Surrogate-model predictions

We ran estimated r2SCAN+rVV10 on I4/mmm TiGa3(112) on P4/nmm WO3(001) (remark: this method failed a lab check: work of separation) and found that its interface separation energy is 1.42 J m⁻².
We ran estimated r2SCAN+rVV10 on TiC(100) (Fm-3m) grown on TiAl(001) (P4/mmm) and found that its interface separation energy is 4.19 J m⁻².